Learned estimates of DFT results.

Calculations on Cu2SnS4 (space group I-42m) with ML-r²SCAN yield a max. plasma freq. of 3.24 eV. Calculations on CrPd₂Pt (space group I4/mmm) with ML-r²SCAN yield a max. plasma freq. of 4.69 eV. With ML-r²SCAN, we obtain for Zr2Ba14Si3 (space group R-3m) a max. plasma freq. of 1.09 eV. With ML-r²SCAN, we obtain for NiPd₂Bi₄ (space group C2/m) a max. plasma freq. of 6.05 eV. Calculations on Ca₂Ce₃Al₁₁Ni₂Pt₂ (space group Imm2) with ML-r²SCAN yield a max. plasma freq. of 2.82 eV. With ML-r²SCAN, we obtain for Ba₄Mn₃Al₁₂Ru₁₅ (space group I4/mmm) a max. plasma freq. of 3.54 eV. Calculations on CsZr4O8 (space group R-3m) with ML-r2SCAN+rVV10 yield a max. plasma freq. of 1.73 eV. With ML-r²SCAN, we obtain for HfZr₅Ni₄ (space group P4/mmm) a max. plasma freq. of 4.40 eV. Calculations on NbV2Se2S4 (space group P3m1) with ML-r2SCAN+rVV10 yield a max. plasma freq. of 1.25 eV. Calculations on Y2CoNi3Ga4 (space group P-4m2) with ML-r²SCAN yield a max. plasma freq. of 3.90 eV. Calculations on BaY₂Mg₂C₃ (space group P4mm) with ML-r²SCAN yield a max. plasma freq. of 2.91 eV. With ML-r²SCAN, we obtain for CuGaSi₂ (space group I4mm) a max. plasma freq. of 6.91 eV. With ML-r²SCAN, we obtain for Ca3Ni6Si2 (space group P4/nmm) a max. plasma freq. of 3.31 eV. With ML-r²SCAN, we obtain for MoMn₂Ni (space group I4̄m2) a max. plasma freq. of 3.83 eV. With ML-r2SCAN+rVV10, we obtain for CsCuVTe₃ (space group P2₁/m) a max. plasma freq. of 2.40 eV. Calculations on Re₆OsIr (space group Pmm2) with ML-r²SCAN yield a max. plasma freq. of 6.55 eV. With ML-r²SCAN, we obtain for Y₂Pt₂Ca (space group P6₃mc) a max. plasma freq. of 2.63 eV. With ML-r²SCAN, we obtain for La₂CaMg (space group P4mm) a max. plasma freq. of 3.04 eV. Calculations on La₂SeSb₄ (space group P4̄m2) with ML-r2SCAN+rVV10 yield a max. plasma freq. of 5.34 eV. With ML-r²SCAN, we obtain for ZrCo₆P₄ (space group P6̄m2) a max. plasma freq. of 2.08 eV. Calculations on Ru₄BeSi₃ (space group I4/mmm) with ML-r²SCAN yield a max. plasma freq. of 6.67 eV. Calculations on Y2Cu2Sn (space group P4/mbm) with ML-r²SCAN yield a max. plasma freq. of 5.31 eV. With ML-r2SCAN+rVV10, we obtain for CaY2Te3 (space group Immm) a max. plasma freq. of 4.67 eV. With ML-r²SCAN, we obtain for Nb₅Pd₄Co₄ (space group I4/m) a max. plasma freq. of 2.72 eV.